Estimated by a model fitted to DFT

Q: What does surrogate HSE06 give for a nearest-neighbor pair of interstitial Li and a Nb_Al substitution in wurtzite AlN?
A: The energy released by the reaction Nb_Al(+1) + Li_i(+1) → Nb_Al–Li_i(+2) is -0.28 eV.